Crystal	Symmetry	Method	Remark	top zone-centre optical mode [cm⁻¹]
monoclinic molybdenum oxide MoO3	C2/c	ML-r²SCAN+rVV10	without LO-TO splitting	1016
tetragonal Na3Cr4FeO5F8	P41	ML-r²SCAN+U	without LO-TO splitting	724
monoclinic CaGa3O(NO4)3	P21/m	ML-r²SCAN+U	without LO-TO splitting	1615
cubic K2Hf4H9Br9	Pm-3n	ML-r²SCAN+rVV10	without LO-TO splitting	1853
triclinic C21H15NS2	P-1	ML-r²SCAN+rVV10	without LO-TO splitting	3160
monoclinic Ge4SeS3	Pm	ML-r²SCAN+rVV10	without LO-TO splitting	324
rhombohedral K6Pd3I4Br8	R3m	ML-r²SCAN+rVV10	without LO-TO splitting	244
tetragonal V4S9Br4	P4/nmm	ML-r²SCAN+rVV10	without LO-TO splitting	578
tetragonal NaBF4	P-4b2	ML-DFT-r2SCAN	without LO-TO splitting	1095
triclinic Sn(SCN)2	P-1	ML-DFT-r2SCAN	without LO-TO splitting	2151
Sr3As2F	C2/c	ML-DFT-r2SCAN	without LO-TO splitting	282
tetragonal Zn2AsBr	I-42d	ML-r²SCAN+rVV10	without LO-TO splitting	289
tetragonal sodium neptunium tungsten oxide NaNpW2O8	I-4	ML-r²SCAN+U	without LO-TO splitting	914
orthorhombic cesium lanthanum zinc telluride CsLaZnTe3	Cmcm	ML-r²SCAN+rVV10	without LO-TO splitting	181
Sr6TeSe3S2	C2/m	ML-r²SCAN+rVV10	without LO-TO splitting	215
AgRu2(Pt2O7)2	P-1	ML-DFT-r2SCAN	without LO-TO splitting	704
trigonal K2ZrAs2S6	P-3	ML-r²SCAN+rVV10	without LO-TO splitting	398
CaSr2S3	Immm	ML-r²SCAN+rVV10	without LO-TO splitting	256
hexagonal copper bismuth oxide CuBiO2	P63/mmc	ML-r²SCANh	without LO-TO splitting	698
BaZnSe2	I-4m2	ML-r²SCAN+rVV10	without LO-TO splitting	222
orthorhombic HgNP	Pna21	ML-r²SCANh	without LO-TO splitting	1443
Cs4K3Sb2H6Au5	Pm	ML-r²SCAN+rVV10	without LO-TO splitting	1815
tetragonal La2ScMo9 intermetallic	P4/mmm	ML-DFT-r2SCAN	without LO-TO splitting	285
hexagonal Cu2Ta3HS6	P63/mcm	ML-r²SCAN+rVV10	without LO-TO splitting	819